Estimates, from a fitted model

Columns: ML-estimated thermal conductivity [W/(m K)]; ML-estimated volume per atom [Å³]; ML-estimated formation enthalpy [eV/atom]; ML-estimated shear modulus [GPa]; ML-estimated melting temperature [K]
TlAg₉Se₅: 0.19 21.7 -0.15 13 1001
Ag₄P₂S₅: 0.47 20.4 -0.26 12 898
HfCoO: 12 12.08 -1.8 110 2130
Li2O4Si0.92Se0.08Sr: 2.5 11.41 -2.9 52 1614
SnP₇Au₃: 3.1 19.34 -0.13 46 1093
CsCr₅Se₈: 1.5 21.7 -0.8 31 1432
Y3Sb3H4O14: 3.3 11.15 -2.3 59 1518
CaMnO₂S: 2.8 15.10 -2.2 37 1443